Machine-learning estimates, not calculations

β′-TaRu(101) on a hexagonal vanadium diboride (10-12) substrate was studied in ML-estimated r2SCAN+rVV10, where its ideal work of separation equals 4.48 J/m².
P-3m1 Mg3Sb2(10-11) on C2/m BiSe2(10-1) was studied in ML-estimated r2SCAN+rVV10, where its ideal work of separation equals 0.77 J/m².
Within ML-estimated r2SCAN+rVV10, antifluorite diiridium phosphide (110) on a hexagonal Pt₂Si₃(0001) substrate is found to have an ideal work of separation of 3.25 J/m².
tetragonal yttrium tetraboride (110) on a cubic sodium bromide (100) substrate was studied in ML-estimated r2SCAN+rVV10 (remark: this method failed a lab check: work of separation), where its ideal work of separation equals 0.84 J/m².
hexagonal Ti₃Se₄(11-20) on a trigonal tantalum hemicarbide (01-11) substrate was studied in ML-estimated r2SCAN+rVV10, where its ideal work of separation equals 1.56 J/m².
monoclinic CuAl(11-2) on a hexagonal hafnium diboride (10-11) substrate was studied in ML-estimated r2SCAN+rVV10, where its ideal work of separation equals 3.27 J/m².
orthorhombic rubidium tetrachlorozincate (011) on a tetragonal barium ditelluride (100) substrate was studied in ML-estimated r2SCAN+rVV10, where its ideal work of separation equals 0.43 J/m².
Within ML-estimated r2SCAN+rVV10, the zirconium(0001)–B-ended ditantalum boride (001) interface (remark: this method has passed no lab check, and failed one on pairs that react) is found to have an ideal work of separation of 4.6 J/m².
the strontium(111)–titanium monosilicide (001) interface was studied in ML-estimated r2SCAN+rVV10 (remark: this method has passed no lab check, and failed one on pairs that react), where its ideal work of separation equals 1.52 J/m².
Within ML-estimated r2SCAN+rVV10, α-CdP₂(100) on an orthorhombic calcium titanate (001) substrate is found to have an ideal work of separation of 0.8 J/m².
trigonal platinum diselenide (0001) on a monoclinic Ir₄Si₅(10-1) substrate was studied in ML-estimated r2SCAN+rVV10, where its ideal work of separation equals 1.09 J/m².
Within ML-estimated r2SCAN+rVV10, hexagonal niobium gallium carbide (0001) on a monoclinic bismuth dioxide (100) substrate (remark: this method failed a lab check: work of separation) is found to have an ideal work of separation of 5.17 J/m².
tetragonal barium titanate (100) on an orthorhombic Cs₂Se₃(010) substrate was studied in ML-estimated r2SCAN+rVV10, where its ideal work of separation equals 0.64 J/m².
R-3m RbPrSe2(10-14) on Pnma PbCl2(100) was studied in ML-estimated r2SCAN+rVV10, where its ideal work of separation equals 0.57 J/m².
cubic rubidium fluoride (100) on a tetragonal InGaP₂(100) [zincblende (110)] substrate was studied in ML-estimated r2SCAN+rVV10, where its ideal work of separation equals 0.41 J/m².
Within ML-estimated r2SCAN+rVV10, I-4 ZnIn2Se4(001) on F-43m AlP(110) is found to have an ideal work of separation of 0.85 J/m².